The ML-estimated direct gap of SbTeBr at room temperature is 1.4 eV.
The ML-estimated band-gap energy of Ba$_3$Si$_{0.06}$Ge$_{0.94}$S$_5$ at room temperature is 3.5 eV.
The ML-estimated static dielectric constant of Na$_{0.2}$Ag$_{0.8}$Br at room temperature is 12.7.
The ML-estimated ΔH_f of Cr7Co at room temperature is 0.07 eV/at..